Rough figures, taken from calculations and perturbed at random.

Using approximate DFT-r2SCAN, we find that the complex binding energy for Ti<sub>Hf</sub><sup>×</sup> + Zr<sub>Hf</sub><sup>×</sup> -> (Ti<sub>Hf</sub>–Zr<sub>Hf</sub>)<sup>×</sup> (energy released on pairing) for the Zr<sub>Hf</sub>–Ti<sub>Hf</sub> center in HfO<sub>2</sub> (Pca2<sub>1</sub>, No. 29) is -0.09 eV.
What does approximate r²SCAN+rVV10 give for the work of separation W<sub>sep</sub> of F-43m AlSb(110) on Fd-3m ZnGa2O4(110)? about 0.96 J/m^2.
Here the ΔE<sub>seg</sub> (Al<sub>0.5</sub>Ga<sub>0.5</sub>As bulk → interface) for interstitial Cu at the Al<sub>0.5</sub>Ga<sub>0.5</sub>As/GaAs(001) interface (1.56×10¹⁴/cm²) is given by approximate DFT-r2SCAN as about 0.0 eV.
For substitutional B on Ge site 3 of plane 3, with 2 Ge and 2 Si nearest neighbors, in sample 1 of an amorphous Ti<sub>0.50</sub>(Si,Ge)0.50 contact to Si<sub>0.5</sub>Ge<sub>0.5</sub>, the change in n-type Schottky barrier height expected from approximate HSE06 (VASP, unrelaxed) is 0.76 eV.
Approximate DFT-HSE06 predicts the conduction band offset ΔE<sub>c</sub> (positive if lower in GaAs) for the Al<sub>0.5</sub>Ga<sub>0.5</sub>As/GaAs(001) heterojunction to be 0.18 eV.
The approximate r²SCAN (VASP, relaxed, force limit: 0.01) number for the change in n-type Schottky barrier height of S for Ge in plane 3 (site 7, with 2 Ge and 2 Si as neighbours) at a contact of amorphous Ti0.50(Si,Ge)0.50 on Si0.5Ge0.5, wide sample 1 is about -0.3 eV.
When Mo on In's site next to interstitial F in bixbyite In2O3 (Ia-3) (remark: F_i can rearrange into a lower defect) is treated with approximate DFT-HSE06, the complex binding energy for Fermi level at the conduction band minimum (energy released on pairing) is 0.51 eV.
At the approximate DFT-HSE06 level, the complex binding energy for neutral pair from neutral constituents (energy released on pairing) for the H<sub>i</sub>–Si<sub>B</sub> center in c-BN is about 3.5 eV.
Method: approximate DFT-r2SCAN; property: transition level ε(+2/+1) measured from the VBM; structure: the V<sub>N</sub>–Si<sub>Ga</sub> center in GaN; value: about 1.54 eV.
The approximate r²SCAN+rVV10 with HSE06 band edges prediction for the valence band offset ΔE<sub>v</sub> (positive if lower in SrZnF<sub>4</sub>) of the rhombohedral Bi<sub>2</sub>Te<sub>3</sub> (0001)/scheelite-type SrZnF<sub>4</sub> (001) interface is about 4.50 eV.
The entry for the monoclinic Y<sub>2</sub>SiO<sub>5</sub> (20-1)/hexagonal WSe<sub>2</sub> (0001) interface records the approximate r²SCAN+rVV10 with HSE06 band edges conduction band offset ΔE<sub>c</sub> (positive if lower in WSe<sub>2</sub>) as 3.0 eV.
The valence band offset ΔE<sub>v</sub> (positive if lower in Al<sub>0.5625</sub>Ga<sub>0.4375</sub>As<sub>0.75</sub>P<sub>0.25</sub>) that approximate HSE06+SOC assigns to the In<sub>0.0625</sub>Al<sub>0.4375</sub>Ga<sub>0.5</sub>As–Al<sub>0.5625</sub>Ga<sub>0.4375</sub>As<sub>0.75</sub>P<sub>0.25</sub> heterointerface, strained to GaAs (001) is 0.06 eV.
For a system consisting of diffusion of the Al<sub>Hf</sub>-V<sub>Hf</sub> complex in polar orthorhombic HfO<sub>2</sub> (-5 charge state) (remark: The guest and the vacancy have formal charges of one sign, so they may repel, and be kept together only by the definition), the approximate DFT-HSE06 highest transition-state energy among solute hops is about 1.29 eV.
